{"compound": "junction between GaSb and Al0.5625Ga0.4375As0.3125Sb0.6875, strained to InP (001)", "method": "ML-HSE06 + spin-orbit coupling", "remark": "this method failed a lab check", "valence band offset (GaSb relative to Al0.5625Ga0.4375As0.3125Sb0.6875) [eV]": 0.5}
{"compound": "PdPt2Bi4", "space_group": "C2/m", "system": "neutral Pt vacancy, Pt-rich", "method": "ML-r²SCAN", "defect formation enthalpy ΔH_f [eV]": 0.9}